Calculated results with some random noise added

| Crystal | Case | Method | Remark | Result |
|---|---|---|---|---|
| baddeleyite-type HfO2 | nearest-neighbour pair of the Hf vacancy and one F atom in place of a host O atom | approximate HSE06 | the host may rearrange around F_O–v_Hf(-1) | -1/-3 ionization level above the VBM 1.98 eV |
| 4H-SiC | substitutional Ge on the Si sublattice beside Al on the Si site | approximate HSE06 | - | 0/-1 ionization level above the VBM 0.34 eV |